These calculated values have been blurred a little, so none is exact.

For the energy of an interstitial at the interface relative to the main interface site for an interstitial lithium impurity at the film-substrate interface of GaAs on Ge(001) (1.55×10¹⁴ per cm²), the approximate HSE06 value is 0.04 eV.
With the approximate r2SCAN functional, the energy of an interstitial at the interface relative to the main interface site for Cl as an interstitial at the interface of GaP on Si(001) (1.69×10¹⁴ per cm²) works out to 0.03 eV.
The ΔE (substituting for Ge in bulk Si₀.₅Ge₀.₅, relative to the main interface site) that approximate HSE06 assigns to S incorporated on Ge or Si sites at the boundary between the Si₀.₅Ge₀.₅ layer and the underlying Si(110) (1.19×10¹⁴ per cm²) (remark: the alloy is an ordered stand-in) is -0.08 eV.
Going by approximate r2SCAN, the energy at the substitutional site in the third Si atomic layer relative to the main interface site for Zn incorporated on Ge or Si sites at the boundary between the Si₀.₅Ge₀.₅ layer and the underlying Si(110) (1.19×10¹⁴ per cm²) (remark: the alloy is an ordered stand-in) should be about 0.4 eV.
The table lists the approximate HSE06 energy of the As-site substitutional defect in the first atomic layer on the GaAs side, relative to the primary interface site for interfacial Te occupying As or P lattice sites in the In₀.₅Ga₀.₅P/GaAs(001) heterostructure (1.56×10¹⁴ per cm²) as about 0.02 eV.
Approximate HSE06 predicts the ΔE (substituting for N in bulk GaN, relative to the main interface site) for O in place of N at the interface of In0.25Ga0.75N on GaN(0001) (2.85×10¹⁴ per cm²) to be about 0.4 eV.
For reference, the approximate HSE06 energy at the Ga site in the second atomic layer of GaSb relative to the main interface site for Mn in place of Ga at the interface of InAs on GaSb(001) (1.33×10¹⁴ per cm²) is about -0.01 eV.
Next is Te_Ge or Te_Si at the Si₀.₅Ge₀.₅/Ge(001) heterointerface (1.55×10¹⁴ per cm²) (remark: the alloy is an ordered stand-in), where approximate r2SCAN puts the energy of the Ge-site substitutional defect in the first atomic layer on the Si₀.₅Ge₀.₅ side, relative to the primary interface site at about 0.01 eV.
In the case of Bi_Ge or Bi_Si at the Si₀.₅Ge₀.₅/Ge(001) heterointerface (1.55×10¹⁴ per cm²) (remark: the alloy is an ordered stand-in), the ΔE (substituting for Ge in bulk Si₀.₅Ge₀.₅, relative to the main interface site) from approximate r2SCAN is about 0.0 eV.
